Properties predicted by machine learning for real and hypothetical materials:

Calculations on intermetallic Mn2MoAl [P4/mmm] with ML-r²SCAN yield an intraband plasma frequency of 3.83 eV.
With ML-r2SCAN+rVV10, we obtain for the lithium europium antimonide Li4Eu3Sb4 [Immm] an intraband plasma frequency of 1.07 eV.
Calculations on RhIr3Ga4 [P4/mmm] with ML-r²SCAN yield an intraband plasma frequency of 4.82 eV.
Calculations on LaYPd4Ga2 [P-6m2] with ML-r²SCAN yield an intraband plasma frequency of 4.95 eV.
With ML-r²SCAN, we obtain for the niobium nickel phosphide NbNiP [Pnma] an intraband plasma frequency of 2.16 eV.
Calculations on LaCuBN [P4/nmm] with ML-r²SCAN yield an intraband plasma frequency of 4.76 eV.
With ML-r²SCAN, we obtain for Sr2Rh4B3 [C2] an intraband plasma frequency of 2.82 eV.
Calculations on intermetallic Ca2LaSn5 [Pbam] with ML-r²SCAN yield an intraband plasma frequency of 4.37 eV.
With ML-r2SCAN+rVV10, we obtain for the iron platinum selenide Fe2PtSe6 [C2/m] an intraband plasma frequency of 1.88 eV.
With ML-r2SCAN+U, we obtain for Co2Eu2Fe2O10Sb [Cmme] an intraband plasma frequency of 0.51 eV.
With ML-r²SCAN, we obtain for the gallium nickel germanide GaNiGe2 [I4/mcm] an intraband plasma frequency of 5.22 eV.
With ML-r2SCAN, from the Fermi surface, we obtain for intermetallic LiLaMg2 [Pmmn] a mean plasma frequency of 2.68 eV.
Calculations on AgCa3Co3InPt3 [Cmcm] with ML-r²SCAN yield an intraband plasma frequency of 2.86 eV.
Calculations on Ba4ScS2 [Cmcm] with ML-r2SCAN+rVV10 yield an intraband plasma frequency of 1.27 eV.
Calculations on Y2Rh3IrP4 [P31m] with ML-r²SCAN yield an intraband plasma frequency of 3.42 eV.
With ML-r²SCAN, we obtain for Zn12Fe9Co5Ni4 [P4/mmm] an intraband plasma frequency of 4.95 eV.
With ML-r2SCAN+rVV10, we obtain for intermetallic LiZn3Ga [C2] an intraband plasma frequency of 5.58 eV.
Calculations on the strontium platinum zinc antimonide Sr2Pt3ZnSb4 [P-4m2] with ML-r²SCAN yield an intraband plasma frequency of 3.82 eV.
Calculations on Ta2Ni3Si [R-3m] with ML-r²SCAN yield an intraband plasma frequency of 3.67 eV.
Calculations on ordered In0.75Ga0.25 [Cmcm] with ML-r²SCAN yield an intraband plasma frequency of 8.39 eV.
With ML-r²SCAN, we obtain for MgTi8Cr6CuS24 [Cm] an intraband plasma frequency of 0.71 eV.
With ML-r²SCAN, we obtain for Ba2Mn3CoSn4 [P-4m2] an intraband plasma frequency of 1.98 eV.
Calculations on Fe3Co2Ga3 [R3m] with ML-r²SCAN yield an intraband plasma frequency of 5.09 eV.
Calculations on Dy3S2Se [Immm] with ML-r2SCAN, from the Fermi surface yield a mean plasma frequency of 5.85 eV.
With ML-r2SCAN+rVV10, we obtain for ClPtSe4 [Imma] an intraband plasma frequency of 2.30 eV.
With ML-r²SCAN, we obtain for intermetallic CaZr3Ru2 [P4/mmm] an intraband plasma frequency of 2.80 eV.
Calculations on C7Cr2Fe8Sn2Ta4 [P-3m1] with ML-r²SCAN yield an intraband plasma frequency of 1.96 eV.
With ML-r²SCAN, we obtain for SmLa2Sn [P63/mmc] an intraband plasma frequency of 2.50 eV.
Calculations on SmPd4Rh5 [P4/mmm] with ML-r²SCAN yield a r2SCAN plasma frequency of 4.88 eV.
With ML-r²SCAN, we obtain for Au3ZnGa [Cmcm] an intraband plasma frequency of 6.98 eV.
Calculations on C6CaO9Sc2Ta10 [P-3m1] with ML-r²SCAN yield an intraband plasma frequency of 3.28 eV.
With ML-r²SCAN, we obtain for the tantalum chromium silicide Ta2Cr3Si [R-3m] an intraband plasma frequency of 3.25 eV.